3C-SiC (110) with a V₂C overlayer; ML-r²SCAN with HSE06 band edges (remark: this method failed a lab check); electron barrier 0.47 eV
β-Ga₂O₃ (100) with a ScPd₂Ga overlayer; ML-r²SCAN with HSE06 band edges (remark: this method failed a lab check); electron barrier 0.10 eV
ZnO (0001) with a Ca₂In overlayer; ML-r²SCAN with HSE06 band edges (remark: this method failed a lab check); electron barrier -0.19 eV
SiGe (100) with an Ir overlayer; ML-r²SCAN with HSE06 band edges (remark: this method failed a lab check); electron barrier 0.80 eV